Q: What does ML-r2SCAN+U give for a (10-10) slab of rubidium niobate (space group P63mc, No. 186)?
A: The surface energy is 0.58 J/m2.

Q: What does ML-r2SCAN+rVV10 give for the (10-12) surface of CaPt2 (space group P6/mmm)?
A: The surface energy is 1.56 J/m2.

Task: estimate the ML-DFT (r2SCAN) result for a (10-1) slab of Al7GaIn2Si14Tc12 (space group Pm, No. 6).
Answer: surface energy 1.86 J/m2

Task: estimate the ML-r2SCAN+rVV10 result for a (10-10) slab of AgAuBi2Rb4 (space group P321, No. 150).
Answer: surface energy 0.30 J/m2